Estimated by a model fitted to DFT

According to ML-predicted r²SCAN+rVV10, Pm-3m SrHg(100) on Fm-3m Co(100) has a separation work of 2.2 J/m².